A fitted model's guesses for materials that may not exist (not simulated directly)

When tantalum on the sulfur site in AgTaS3 in #9 is calculated with ML-r2SCAN+rVV10 with HSE06 band edges (remark: further charges may be stable), the (0/1-) CTL above the VBM is 1.06 eV. We ran ML-r2SCAN with HSE06 band edges on Sc2Pt on GaN(000-1) (remark: this method failed a lab check) and found that its n-type SBH is 0.52 eV. We ran ML-HSE06 + spin-orbit coupling on the InxGa1−xAs (x = 0.1875)/InxGa1−xP (x = 0.3125) heterojunction on AlAs0.5625P0.4375(001) (remark: this method failed a lab check) and found that its Ev(first layer) - Ev(second layer) is 0.61 eV. When Fe13Pb2 in #102 is calculated with ML-DFT-r2SCAN, the room-temperature resistivity is 31.4 uOhm cm. When PbSnO3/BiIn0.25Lu0.75O3 on Ca0.5Pb0.5SnO3(001) is calculated with an ML model of a dielectric-dependent hybrid + spin-orbit coupling (remark: this method failed a lab check), the Ec(second layer) - Ec(first layer) is 1.06 eV. We ran ML-DFT-r2SCAN on Sc4V7C9 in Cm and found that its estimated VBM–CBM gap is 0.00 eV. When the KTaxNb1−xO3 (x = 0.5)/NaxAg1−xTaO3 (x = 0.5) heterojunction on SrTiO3(001) is calculated with an ML model of a dielectric-dependent hybrid + spin-orbit coupling (remark: this method failed a lab check), the Ev(first layer) - Ev(second layer) is -0.61 eV. We ran ML-DFT-HSE06 on oxygen-site carbon in low-BaSi2O5 (remark: further charges may be stable) and found that its (0/1-) CTL above the VBM is 3.65 eV. We ran ML-DFT-r2SCAN on dilute-limit Sc incorporation in Sn in #227 and found that its ΔH_sol (elemental solute reference) is 0.49 eV. We ran ML-r2SCAN with HSE06's shift on Al2O3-ZrO2-Ta2O5-SrO glass (molar ratio 37.8:43:10.4:8.9) (remark: a learned potential made the glass; this method failed a lab check) and found that its estimated E_Tauc is 5.17 eV. We ran ML-DFT-PBEsol on Ti2WB4 in Imm2 and found that its E_f is -0.94 eV atom⁻¹. We ran ML-r2SCAN+rVV10 with HSE06 band edges on Zn(0001) in contact with anatase-structured TiO2(001) and found that its n-type SBH is 0.09 eV. We ran ML-DFT-HSE06 on SrRh2O8F in #62 and found that its estimated VBM–CBM gap is 0.03 eV. When Mn migration by the vacancy mechanism in Mn2B in I4/mcm (path: the easiest) is calculated with ML-r2SCAN on a learned potential's paths, the diffusion energy barrier is 1.72 eV. When SiO2-B2O3-Ta2O5 glass (molar ratio 62.1:31:6.9) is calculated with ML-r2SCAN+rVV10 (remark: a learned potential made the glass), the ΔEf is -2.79 eV atom⁻¹. When a (311) slab of La2CuScSe5 in #36 is calculated with an ML model of the study of adsorption in HSE06+D4 (starting from r2SCAN's structures), the S* adsorption energy ΔE_ads (hybrid DFT, HSE06+D4) is -0.54 eV.